Estimated by a model fitted to DFT

At the ML-predicted r²SCAN+rVV10 level, a cubic ScAl<sub>3</sub> (111)/rhombohedral CdCl<sub>2</sub> (0001) junction (remark: this method failed a lab check: work of separation) shows an ideal work of separation (W<sub>sep</sub>) of 0.27 J/m^2.
At the ML-predicted r²SCAN+rVV10 level, Fm-3m YH2(111) on Fm-3m NaF(100) (remark: this method failed a lab check: work of separation) shows an ideal work of separation (W<sub>sep</sub>) of 0.42 J/m^2.
At the ML-predicted r²SCAN+rVV10 level, P63/mcm Ti5Si3(10-11) on Pnma IrGe(011) shows an ideal work of separation (W<sub>sep</sub>) of 3.66 J/m^2.
According to ML-predicted r²SCAN+rVV10, a B2 VTc (100)/body-centered tetragonal In (001) junction has an ideal work of separation (W<sub>sep</sub>) of 3.42 J/m^2.
According to ML-predicted r²SCAN+rVV10, a fluorite-type NiSi<sub>2</sub> (111)/cubic LaSn<sub>3</sub> (111) junction has an ideal work of separation (W<sub>sep</sub>) of 1.7 J/m^2.
At the ML-predicted r²SCAN+rVV10 level, Pm-3m CoAl(111) on Pm-3m RbAu(110) (remark: this method failed a lab check: work of separation) shows an ideal work of separation (W<sub>sep</sub>) of 1.67 J/m^2.
According to ML-predicted r²SCAN+rVV10, a fcc Pd (100)/monoclinic Hf<sub>2</sub>Te (001) junction has an ideal work of separation (W<sub>sep</sub>) of 2.85 J/m^2.
According to ML-predicted r²SCAN+rVV10, I41/amd ScPO4(110) on P63mc AlN(11-20) has an ideal work of separation (W<sub>sep</sub>) of 0.82 J/m^2.